Learned estimates of DFT results for possibly hypothetical materials.

formula	theory	remark	hole barrier [eV]
Pm-3m NiAl(110) on F-43m SiGe(110)	ML-r2SCAN+rVV10 with HSE06 band edges	this method failed a lab check	0.37